Estimates, from a fitted model

For each compound: ML-estimated volume per atom [Å³]; ML-estimated Debye temperature [K]; ML-estimated room-temperature thermal conductivity [W m⁻¹ K⁻¹]; ML-estimated melting point [K]
S4I3O14 = 16.4 220 2.14 483
MgMnSb₂S₆O₁₆ = 15.0 300 1.80 757
ScSeI = 30 190 2.75 1475
C8PInO8 = 14.9 280 2.81 729
Tl₂Au₂O₃F₆ = 14.8 180 1.32 695
Nd3SiAgS7 = 22 290 0.91 1561
Na₂VI₃O₁₁ = 14.7 270 1.01 735
As₂O₇Sr₂ = 14.9 370 2.22 1491